- Na(110) on Li3PO4(110) (lithiophosphate structure): ML-r²SCAN+rVV10 (remark: this method failed a lab check) work of separation 0.3 J/m²
- Ag(111)/NaTaO3(120) stack: ML-r²SCAN+rVV10 (remark: this method failed a lab check) work of separation 0.5 J/m²